ML estimates for real and hypothetical materials (not simulated directly):

[ML-r2SCAN with HSE06's shift] melt-quenched amorphous aluminum silicon oxynitride (Si/(Al+Si) = 0.41, N/(N+O) = 0.34) (remark: a learned potential made the glass; this method failed a lab check): predicted Tauc optical gap = 5.17 eV
[ML-r2SCAN with HSE06's shift] melt-quenched amorphous silicon oxynitride (N/(N+O) = 0.21) (remark: a learned potential made the glass; this method failed a lab check): predicted Tauc optical gap = 5.76 eV
[ML-DFT-r2SCAN] monoclinic CoMoCS2N2 (001) (space group C2/m), from the bulk band edges: ionization energy = 5.66 eV
[ML-DFT-r2SCAN] trigonal Mn13Zn8Cu (11-21) (space group P-3m1): surface energy γ = 1.56 J m-2
[ML-DFT-HSE06] orthorhombic Sr2ZnSnS5 (space group Cmc2_1), Zn vacancy (remark: further charges may be stable): (-/0) CTL above the VBM = 1.06 eV
[ML-DFT-r2SCAN] hexagonal Y2Co2Ni6Rh2Se13 (space group P6_3/mmc): Drude plasma frequency = 1.56 eV
[ML-DFT-r2SCAN] Hf2Pd deposited on BAs(001): interfacial energy = 0.46 J m-2
[ML-DFT-r2SCAN] orthorhombic Mg3Ga4Al4 (space group Immm): formation energy from the elements = -0.04 eV/atom
[ML-r2SCAN+rVV10] molybdenum disilicide-structured WSi2(101)–Ir(111) interface (remark: this method failed a lab check): work of separation (WoS) = 4.60 J m-2
[ML-r2SCAN with HSE06's shift] melt-quenched amorphous Nb0.73Ti0.27O2.37 (remark: a learned potential made the glass; this method failed a lab check): predicted Tauc optical gap = 4.11 eV
[ML-r2SCAN+rVV10] orthorhombic Cs2NaInBi2 (space group Ibam): predicted bandgap = 0.62 eV
[ML-r2SCAN+rVV10] melt-quenched amorphous Ta0.79Ge0.15Se0.06 (remark: a learned potential made the glass): E-modulus = 148 GPa